# Learned estimates of DFT results for known or invented materials

compound & space group & case & functional & remark & result \\
\hline
ordered Si$_{0.5}$Sn$_{0.5}$Ag$_3$Bi$_3$S$_8$ & P3m1 & - & ML-r2SCAN+rVV10 & - & shear elastic modulus 15.4 GPa \\
ZrO$_2$ covered by largely disordered SnZr, interfacial oxygen 4.5 nm⁻² & - & - & ML-r2SCAN meta-GGA & a learned potential made the glass; this method failed a lab check & effective metal work function 3.73 eV \\
LaAg & Cmcm & (010) face & ML-r2SCAN meta-GGA & - & vacuum work function 2.69 eV \\
MgCd2S3 & Cmc21 & (310) surface, from the bulk band edges & ML-r2SCAN meta-GGA & - & ionization potential 6.58 eV \\
HfV2O7 & Pa-3 & N on O's site, in the growth that favours it most & ML-r2SCAN with HSE06 band edges & further charges may be stable & defect formation energy at mid-gap 3.65 eV \\
Zn$_7$Ge$_2$ & Cmce & - & ML-r2SCAN meta-GGA & - & ΔE$_f$ 0.11 eV per atom \\
Ag$_2$FeGeS$_4$ & I$\bar{4}$2m & (102) face & ML-r2SCAN meta-GGA & - & ionization potential 5.60 eV \\
TaC & P-6m2 & C migration by the vacancy mechanism, path: the easiest & ML-r2SCAN on a learned potential's paths & - & activation energy for migration 3.69 eV \\
Pnma MoO3(100) on Fm-3m NiO(100) & - & - & ML-r2SCAN+rVV10 with HSE06 band edges & - & valence band offset (film relative to the substrate) -1.70 eV \\
NaGe6As6O7 & Cc & - & ML-HSE06 hybrid DFT & - & estimated band-gap energy 1.11 eV \\
Pb$_6$C$_5$ & R$\bar{3}$c & (11$\bar{2}$3) face & ML-r2SCAN meta-GGA & - & vacuum work function 3.88 eV \\
KTl5S8 & P-42m & (101) surface, from the bulk band edges & ML-r2SCAN+rVV10 & - & ionization potential 5.43 eV \\